Neural-network predictions for materials that may not exist.

Crystal, Space group, Functional, Remark, Result
"amorphous SiO2/HfO2 with an oxide layer of 50% Be and 50% W, at 3.6×10¹⁴ cations/cm²", -, ML-DFT-r2SCAN, a learned potential made the glass; this method failed a lab check; the HfO2 is largely crystalline, change in threshold voltage 0.01 V
Bi3Sb3C2, "Fm-3m, #225", ML-DFT-r2SCAN, -, formation energy per atom 0.3 eV per atom
Bi2MoO6(110) on SrO2(001), -, ML-r²SCAN+rVV10, this method failed a lab check, work per unit area to separate the interface into two free surfaces 0.5 J m-2
YCaC4(112), "I4_1/amd, #141", ML-DFT-r2SCAN, -, WF 2.6 eV
Ag alloyed with Hg (T = 800 K), -, ML-DFT-r2SCAN, -, free energy of solute segregation to grain boundaries -0.1 eV
ScPS, "P2_1/m, #11", ML-DFT-r2SCAN, -, shear modulus of elasticity 63 GPa
melt-quenched amorphous 84.4GeO2-15.6Ta2O5 (mol%), -, an ML model of a learned potential, -, mass density (ρ) 4.3 g/cm3
melt-quenched amorphous As30Ge12Se58, -, an ML model of a learned potential, -, mass density (ρ) 4.1 g/cm3
"GaSb/InxAl1−xP (x = 0.9375) heterojunction, strained to InP (001)", -, ML-HSE06+SOC, this method failed a lab check, band offset CBM(In0.9375Al0.0625P) − CBM(GaSb) -0.5 eV
ScBi2O4Cl, "P-1, #2", ML-DFT-HSE06, -, ε_∞ 4.8
AgSc(PO4)2, Imm2, ML-r²SCAN+U, -, shear modulus of elasticity 42 GPa
Y3CeRb3Se8(0001), "R-3m, #166", ML-r²SCAN+rVV10, -, ionization energy 2.3 eV